Properties predicted by machine learning for real and hypothetical materials (not first-principles results):

Na2SiAs2 [Ibam] | ML-r2SCAN+rVV10 | Poisson's ratio σ: 0.313
Co1 Fe2 Pt4 Zn1 [P4mm] | ML-r²SCAN | Poisson's ratio σ: 0.326
Al1 Hf3 Mg2 [Immm] | ML-r²SCAN | Poisson's ratio σ: 0.265
Ag3 Ce3 Se10 Y4 [C2/m] | ML-r2SCAN+rVV10 | Poisson's ratio σ: 0.305